Machine-learning estimates for possibly hypothetical materials (not first-principles results)

We ran ML-r2SCAN with HSE06 band edges on Sb on Sn's site in Sn3N4 (Fd-3m) (remark: further charges may be stable) and found that its (0/+) charge transition level above the VBM is 1.59 eV.

We ran ML-r2SCAN with hybrid band edges on amorphous Al0.9Ba0.1O1.05N0.26 on 4H-SiC (remark: a learned potential made the glass; this method failed a lab check) and found that its conduction-edge offset (insulator minus the semiconductor) is 0.74 eV.

We ran ML-HSE06 + spin-orbit coupling on a GaSb0.75As0.25/InP0.3125As0.6875 heterostructure, (001) orientation, at the in-plane lattice constant of GaP (remark: this method failed a lab check) and found that its Ev(first layer) - Ev(second layer) is 0.77 eV.

When Zn0.3125Cd0.6875Se/In0.4375Al0.5625As on InP(001) is calculated with ML-HSE06 + spin-orbit coupling (remark: this method failed a lab check), the Ev(first layer) - Ev(second layer) is -0.55 eV.

We ran ML-r2SCAN+rVV10 on amorphous AlLaSiZnOx (Al:La:Si:Zn = 35:31:21:13) (remark: a learned potential made the glass) and found that its ΔE_form is -3.21 eV/atom.

We ran ML-r2SCAN+rVV10 on orthorhombic KRbNi3Se4 (Fddd) and found that its lattice contribution to the thermal conductivity at 300 K (directional average, single isotope per element, r2SCAN + BTE) is 1.43 W/(m·K).

When the (100) surface of HfTi7Cr21Ir7 (P4332) is calculated with ML-RPBE, the RPBE-calculated hydrogen adsorption energy ΔE_H* is -0.87 eV.

When a (100) slab of orthorhombic Mn2ZrSe3 (Cmc2_1) is calculated with ML-r²SCAN, the surface energy is 0.28 J m⁻².

We ran ML-r2SCAN+rVV10 on KCdSbTe3 (P21/m) and found that its hole effective mass mh* is 0.84 m_e.

We ran ML-r²SCAN on Si36Ge3PdC40 (Pmm2) and found that its average electron effective mass is 0.49 m_e.

We ran ML-r²SCAN on a neutral missing Sn atom (v_Sn) in cubic AlNi16Sn3B12 (Pm-3) (Sn-rich conditions) and found that its defect formation enthalpy ΔHf is 0.36 eV.

When a (001) slab of tetragonal Mo3NiRh4 (I4/mmm) is calculated with ML-r²SCAN, the E_vac − EF is 4.59 eV.

We ran ML-r2SCAN+rVV10 on tetragonal H4C11N8 (I-4) and found that its hole effective mass mh* is 5.7 m_e.

We ran ML-r2SCAN+U on tetragonal TeIn(ZnF4)2 (P4_2nm) and found that its hole effective mass mh* is 5.0 m_e.

When K2NaSi4As5Te2 (Cmc21) is calculated with ML-r²SCAN, the electronic contribution to the dielectric constant from r2SCAN is 7.39.

When monoclinic AgAlF6 (C2/m) is calculated with ML-r2SCAN+rVV10, the hole effective mass mh* is 5.8 m_e.